Approximate values from a learned model for known or invented materials

Within ML-DFT (r2SCAN), the (110) surface of Zr4CuAl (space group P4/mcc) is found to have a surface energy γ of 1.89 J m-2.
Interstitial O in La2Mg4O9 (space group P-3c1) was studied in ML-hybrid DFT (HSE06) (remark: further charges may be stable), where its ε(+/0) − Ev equals 0.68 eV.
Within an ML model of a learned potential, non-crystalline Ge₂₅Se₆S₆₉ is found to have a specific mass of 2.39 g/cc.
Within ML-DFT (r2SCAN), cubic Fr₂La₃B₁₁H₄₄ (space group Fm3̄c) is found to have an effective mass of electrons of 9.0 m0.
monoclinic LiAgSiS₃ (space group P2₁/c) was studied in ML-DFT (r2SCAN), where its clamped-ion dielectric permittivity ε(∞) equals 4.80.
Within ML-DFT (r2SCAN), amorphous Si85Ti15 oxynitride with 40% N (remark: a learned potential made the glass) is found to have a predicted band gap (tail states included) of 1.92 eV.
a-Ir₇₄Mg₁₉Lu₇ was studied in ML-DFT (r2SCAN) (remark: a learned potential made the glass), where its gravimetric density equals 14.34 g/cc.
Within ML-r2SCAN with HSE06's shift, non-crystalline 43.9HfO₂–34.1ZrO₂–14Nb₂O₅–7.9Ta₂O₅ (mol%) (remark: a learned potential made the glass; this method failed a lab check) is found to have a predicted Tauc optical gap of 4.45 eV.
Zr3Ru (space group Cmcm) was studied in ML-DFT (r2SCAN), where its modulus of rigidity (G) equals 41.4 GPa.
a film of scandium arsenide (100) (Fm3̄m) on titanium dioxide (110) (Fm3̄m) was studied in ML-r2SCAN+rVV10 (remark: this method failed a lab check), where its work of separation W_sep equals 0.96 J m-2.
Within ML-DFT (r2SCAN), the (0 0 1) facet of orthorhombic HfGe₂ (space group Fddd) is found to have a surface energy γ of 1.63 J m-2.
Within ML-DFT (r2SCAN), cubic Bi₃Ga₅O₁₂ (space group Ia3̄d) (remark: without LO-TO splitting) is found to have an ω_max(Γ) of 713 cm⁻¹.
The (1 1 0) facet of tetragonal WCa₃ (space group I4̄2d) was studied in ML-DFT (r2SCAN), where its E_vac − EF equals 2.76 eV.
Within ML-DFT (r2SCAN), a neutral Ba monovacancy (VBa) in orthorhombic BaZrO₃ (space group Pnma) (μ_Ba at the Ba-rich limit) is found to have an energy of formation of 9.68 eV.
Within ML-r2SCAN+rVV10, monoclinic Tl₂CaPuI₆ (space group C2/m) is found to have an effective mass of electrons of 4.9 m0.
tetragonal Ta₅Ga₃ (space group I4̄) was studied in ML-DFT-PBEsol, where its predicted energy band gap equals 0.00 eV.
Within ML-RPBE, the (1 0 0) facet of monoclinic YSe₂ (space group P2₁/c) is found to have a ΔE_N (RPBE) of 2.23 eV.
crystalline Pt₃Ta in contact with amorphous alumina was studied in ML-DFT (r2SCAN) (remark: a learned potential made the glass; this method failed a lab check), where its effective work function equals 4.93 eV.
Within ML-r2SCAN+rVV10, Al3Cd2InS8 (space group Pc) (at 300 K) is found to have a phonon thermal conductivity of the isotopically pure crystal of 3.07 W m-1 K-1.
Within ML-hybrid DFT (HSE06), the (011̄2) facet of rhombohedral NdOF (space group R3̄m) (from the bulk band edges) (remark: 4f levels left out) is found to have an ionization potential (IP) of 7.10 eV.
Within an ML model of the study of a defect (r2SCAN, against HSE06's band edges), C at the Sb position (CSb) in cubic Sb₁₂SnO₂₀ (space group I23) (remark: further charges may be stable) is found to have a ΔHf of the defect at EF = E_VBM + Eg/2 in its most favorable growth limit of 2.89 eV.
non-crystalline 30.5Ta₂O₅–45.4SiO₂–11.3La₂O₃–12.8BaO (mol%) was studied in ML-r2SCAN with HSE06's shift (remark: a learned potential made the glass; this method failed a lab check), where its predicted Tauc optical gap equals 5.12 eV.
Within ML-DFT-PBEsol, Fe15Y (space group Pm-3m) is found to have a bulk resistivity at room temperature of 21.2 μΩ-cm.
Within ML-r2SCANh, tetragonal Bi₂CdO₄ (space group I4₁/amd) is found to have a clamped-ion dielectric permittivity ε(∞) of 4.56.